Crystal & Symmetry & Case & Functional & Remark & Result \\
\hline
Ba₂CaCuF₈ & I4₁/a & (001) surface plane & ML-DFT (r2SCAN) & - & ionization potential 6.57 eV \\
SrCdHg₈O₁₀ & Imm2 & vacancy-mediated O self-diffusion, path: the easiest & ML-r2SCAN on a learned potential's paths & - & migration barrier 0.83 eV \\
C₁₄H₁₆SnN₂O₆ & P2₁ & - & ML-r2SCAN+rVV10 & - & mean electron mass 6.9 electron masses \\
amorphous Se63P25Sr12 oxynitride with 5% N & - & - & ML-DFT (r2SCAN) & a learned potential made the glass & static dielectric constant 8.9 \\
Lu₆TeO₁₂ & R3̄ & - & ML-hybrid DFT (HSE06) & - & energy of formation -3.21 eV per atom \\
cubic PrN (100)/cubic Li₃Sb (110) heterointerface & - & - & ML-r2SCAN+rVV10 with HSE06 band edges & 4f levels left out & valence offset (film less substrate) -0.75 eV \\
ordered BeTe₀.₂₅Se₀.₇₅ & P3m1 & neutral missing Be atom, Be-rich & ML-r2SCAN+rVV10 & - & defect formation energy 1.94 eV \\
a-Sn₀.₅₅Zn₀.₂In₀.₁₆Hf₀.₀₉O₁.₇₂ & - & - & ML-r2SCAN+rVV10 & a learned potential made the glass & density 6.81 g/cm³ \\